Surrogate-model predictions

{"formula": "monoclinic HfO₂", "case": "Be substituting for Hf adjacent to Zr substituting for Hf", "xc": "surrogate HSE06", "E_bind (positive means attraction) for Be_{Hf}• + Zr_{Hf}× → (Be_{Hf}–Zr_{Hf})• [eV]": 0.14}
{"formula": "4H-SiC", "case": "Al substituting for C adjacent to Sc substituting for Si", "xc": "ML-HSE06", "remark": "shallow levels aren't counted", "trap level Et − Ev (3+/2+) [eV]": 0.28}
{"formula": "α-Al₂O₃", "case": "Hf substituting for Al adjacent to Nb substituting for Al", "xc": "surrogate HSE06", "remark": "shallow levels aren't counted", "trap level Et − Ev (2+/1+) [eV]": 4.14}